{"compound": "hexagonal NiScEr(101̄2) slab", "space_group": "P6̄2m, hexagonal", "method": "ML-RPBE", "adsorption energy of CO by RPBE [eV]": -2.3}